ML estimates for possibly hypothetical materials (not simulated directly).

compound	space group	system	functional	result
CuNbO3	C2/m	-	ML-r2SCAN	average LTC at 300 K excluding isotope scattering, from r2SCAN Boltzmann transport calculations 2.23 W m-1 K-1
NaLaBiSbO6	Pc	-	ML-r2SCAN	average LTC at 300 K excluding isotope scattering, from r2SCAN Boltzmann transport calculations 1.94 W m-1 K-1
C5H10Cl2O2	Cc	-	ML-r2SCAN	average LTC at 300 K excluding isotope scattering, from r2SCAN Boltzmann transport calculations 1.14 W m-1 K-1
C3H5N3O4S	P-1	-	ML-r2SCAN	average LTC at 300 K excluding isotope scattering, from r2SCAN Boltzmann transport calculations 1.74 W m-1 K-1
Sr5Sn2N6	Pbam	-	ML-r2SCAN+rVV10	average LTC at 300 K excluding isotope scattering, from r2SCAN Boltzmann transport calculations 2.83 W m-1 K-1
KTaSb2O6	P-1	evaluated at temperature T = 300 K	ML-r2SCAN+U	κ_lat without phonon-isotope scattering 1.51 W m-1 K-1
ordered Cd0.75Hg0.25S	P-43m	evaluated at temperature T = 300 K	ML-r2SCAN	κ_lat without phonon-isotope scattering 2.18 W m-1 K-1
CuAlCr4Te8	F-43m	at 300 K	ML-r2SCAN+rVV10	κ_lat without phonon-isotope scattering 9.0 W m-1 K-1
BeSc2SiO6	P2_1/c	evaluated at temperature T = 300 K	ML-r2SCAN	κ_lat without phonon-isotope scattering 10.2 W m-1 K-1
ZrPb2Cl8	P2/c	evaluated at temperature T = 300 K	ML-r2SCAN+rVV10	κ_lat without phonon-isotope scattering 0.52 W m-1 K-1
Pr4NS3Cl3	P6_3mc	evaluated at temperature T = 300 K	ML-r2SCAN	κ_lat without phonon-isotope scattering 0.69 W m-1 K-1
LiCuO2	I4/m	evaluated at temperature T = 300 K	ML-r2SCAN+U	κ_lat without phonon-isotope scattering 16.9 W m-1 K-1